A fitted model's guesses (not first-principles results).

ML-r2SCAN+rVV10 with HSE06 band edges predicts that Cu(001) on Ga2O3(01−12) (corundum structure) has a Φ_Bn of 1.34 eV. ML-HSE06 gives a (011)-oriented Y2GdSbO7 surface [#63] (from the bulk band edges) a VBM depth below vacuum of 7.00 eV. an ML model of the study of adsorption in HSE06+D4 (starting from r2SCAN's structures) gives the (01-15) surface of Ta4In [R-3m] an E_ads of OH (HSE06+D4) of -2.15 eV. ML-r2SCAN gives Mn4ZnCu11Pt4 [Im-3m] a G-modulus of 61 GPa.